Surrogate-model predictions

Within ML-estimated r2SCAN, interstitial Hf diffusion in orthorhombic yttrium trifluoride (Pnma) (q = +2) is found to have a migration barrier of 1.94 eV. The (Ti_{Be} + H_{i}) complex in bromellite (beryllia) was studied in ML-estimated HSE06 (remark: shallow levels aren't counted), where its (-/3-) thermodynamic transition level above the valence band edge equals 9.18 eV. Within surrogate HSE06, C on O's site next to interstitial Co in monoclinic HfO2 (P21/c) is found to have an E_b for C_{O}^- + Co_{i}^+ -> (C_{O}-Co_{i})^0 (energy released on pairing) of 1.93 eV. The (Ag_{Al} + F_{O}) complex in α-aluminium oxide (R-3c) was studied in surrogate HSE06, where its E_b for Ag_{Al}^2- + F_{O}^- -> (Ag_{Al}-F_{O})^3- (energy released on pairing) equals 0.91 eV.